crystal, space group, case, theory, remark, result
Cl dissolved in Au at 550 K, -, -, ML-r2SCAN, -, grain boundary segregation free energy -0.54 eV
73.8SiO2·19Al2O3·7.1ZrO2 glass, -, -, ML-r²SCAN+rVV10, a learned potential made the glass, modulus of elasticity 79 GPa
"interface of KxAg1−xTaO3 (x = 0.5) with PbGeO3, coherently strained to (001)-oriented KTaO3", -, -, an ML model of a dielectric-dependent hybrid+SOC, this method failed a lab check, electron barrier from K0.5Ag0.5TaO3 into PbGeO3 -2.02 eV
Ag3Sn on Si(001), -, -, ML-r2SCAN, -, specific interface energy γi 0.85 J m-2
ScRu2Al, Fm-3m, (110) surface, an ML model of the study of adsorption in HSE06 (starting from r²SCAN's structures), -, adsorption energy E_ads of H at the HSE06 level -1.19 eV
cubic LaAlO3(100) on Li3NbO4(100), -, -, ML-r²SCAN+rVV10 with HSE06 band edges, -, hole barrier from LaAlO3 into Li3NbO4 0.47 eV
HfMo3Fe8, P3m1, (01-14) surface, ML-r2SCAN, -, E_surf 2.71 J m-2
amorphous Al0.6Nd0.4O1.5/GaAs heterojunction, -, -, ML-r²SCAN with hybrid band edges, a learned potential made the glass; this method failed a lab check; 4f levels left out, conduction-band offset ΔEc (barrier for electrons) 2.17 eV